Q: What does ML-r2SCAN+rVV10 give for the Ca(001)/N-terminated ε-Fe2N-structured Ta2N(11−21) interface (remark: this method failed a lab check)?
A: The work of separation W_sep is 1.80 J/m2.

Q: What does ML-r2SCAN+rVV10 give for Ba(110) on CaWO4(001) (scheelite structure) (remark: this method failed a lab check)?
A: The work of separation W_sep is 0.90 J/m2.

Task: estimate the ML-r2SCAN+rVV10 result for the Co(0001)/rock salt-structured HfC(110) interface (remark: this method failed a lab check).
Answer: work of separation W_sep 4.41 J/m2

Q: What does ML-r2SCAN+rVV10 give for the Ga(010)/Ru-terminated caesium chloride-structured RuSi(111) interface (remark: this method failed a lab check)?
A: The work of separation W_sep is 2.49 J/m2.